Ho6Ac2Sr3TeO14 (No. 164) / ML-DFT-r2SCAN / B0 121 GPa
Cr4Lu11SiO28 (No. 131) / ML-DFT-r2SCAN / modulus of rigidity (G) 79 GPa
film of cubic ScPdSb(110) on orthorhombic KO(010) / ML-r2SCAN+rVV10 with HSE06 band edges / valence band discontinuity ΔEv (positive if higher in the film) 2.8 eV
tetragonal TaMoN(001)/half-Heusler VFeSb(110) stack, lattice match 2 / ML-r2SCAN+rVV10 (remark: this method failed a lab check) / work of separation W_sep 2.1 J/m^2
La(001) on VSi-terminated A15-structured V3Si(001) / ML-r2SCAN+rVV10 (remark: this method failed a lab check) / work of separation W_sep 2.8 J/m^2
amorphous La92Al8 oxynitride with 50% N / ML-r2SCAN+rVV10 (remark: a learned potential made the glass) / density 6.0 g cm⁻³
GaP0.125As0.875/Al0.875In0.125As heterojunction, (001) orientation, at the in-plane lattice constant of In0.4375Ga0.5625P / ML-HSE06 + spin-orbit coupling (remark: this method failed a lab check) / valence band discontinuity ΔEv (positive if higher in the first layer) 0.4 eV
Sb-doped Ir at 400 K / ML-DFT-r2SCAN / segregation free energy at grain boundaries (ΔF_seg) -1.1 eV
ThV53 intermetallic (No. 221) / ML-DFT-r2SCAN / unscreened plasma frequency 3.6 eV
Th3As2N2 (No. 166) / ML-DFT-r2SCAN / Tr(κL)/3 of the isotopically pure material at 300 K (BTE, r2SCAN functional) 10 W m⁻¹ K⁻¹
Ga2TeSe2 (No. 109), substitutional zirconium on the tellurium site / ML-DFT-HSE06 (remark: further charges may be stable) / transition level ε(+1/0) measured from the VBM 1.1 eV
NbNiIn intermetallic (No. 216) / ML-DFT-r2SCAN (remark: without LO-TO splitting) / highest optical phonon frequency at Γ 239 cm⁻¹
film of cubic MgAl2O4(100) on tetragonal AgLaOS(102) / ML-r2SCAN+rVV10 with HSE06 band edges / valence band discontinuity ΔEv (positive if higher in the film) -2.7 eV
Al29.6La8.1Ba2.8O59.4 glass / ML-r2SCAN+rVV10 (remark: a learned potential made the glass) / formation energy per atom -3.4 eV per atom
Ti2HfIr (P42/mmc) / ML-DFT-r2SCAN / estimated E_gap 0.0 eV
Y18.6Ge14.2Ti3.6O63.6 glass / ML-DFT-r2SCAN (remark: a learned potential made the glass) / formation energy per atom -3.0 eV per atom
amorphous Fe62Sr38 oxide / ML-r2SCAN with HSE06's shift (remark: a learned potential made the glass; this method failed a lab check) / estimated Tauc gap 4.2 eV
MgAu6Zn2 intermetallic (No. 47) / ML-DFT-r2SCAN / modulus of rigidity (G) 21 GPa
rhombohedral MoS2(0001)/cubic HfN(100) stack / ML-r2SCAN+rVV10 (remark: this method failed a lab check) / work of separation W_sep 1.3 J/m^2
Pm-3m NbIr3(110) on Pnma YScO3(100) / ML-r2SCAN+rVV10 with HSE06 band edges (remark: this method failed a lab check) / electron injection barrier 2.8 eV
BaPt4Cu intermetallic (No. 187), (30-31) facet / ML-DFT-r2SCAN / surface energy γ 1.5 J/m^2
Fe4RuIr5 intermetallic (No. 123), neutral vacant iron site, iron-rich environment / ML-DFT-r2SCAN / E_f 2.1 eV
film of orthorhombic Sb2Se3(100) on zinc-blende AlSb(110) / ML-r2SCAN+rVV10 with HSE06 band edges / valence band discontinuity ΔEv (positive if higher in the film) -0.8 eV
Ba14Y14TiNi29Pt21 (C2/m) / ML-DFT-r2SCAN / modulus of rigidity (G) 25 GPa
monoclinic Ag2SiS3(10-1)/fluorite CaF2(111) stack / ML-r2SCAN+rVV10 (remark: this method failed a lab check) / work of separation W_sep 0.3 J/m^2
BiSiS3 (No. 162) / ML-r2SCAN and r2SCAN+rVV10 / static k value 22
rubidium indium iridium oxide Rb3In2Ir3O15 (No. 88) / ML-PBEsol+U / static k value 14
Ir(111) contact to 1L PtS2 / ML-r2SCAN+rVV10 / work of separation without relaxation 1.8 J/m^2
lithium niobium oxide LiNb8O10 (No. 141) / ML-DFT-r2SCAN / estimated E_gap 0.0 eV
amorphous K54Ge25Hf21 oxide / ML-r2SCAN+rVV10 (remark: a learned potential made the glass) / formation energy per atom -2.5 eV per atom
amorphous As60Y21Ti19 oxynitride with 31% N / an ML model of a learned potential / density 4.5 g cm⁻³
Hg3AsSe4Br (No. 186) / ML-DFT-r2SCAN / heat of formation -0.3 eV per atom